{"formula": "Ca4Sb2TeAs8", "sg": "P-1", "xc": "ML-r²SCAN+rVV10", "bulk modulus [GPa]": 42.6}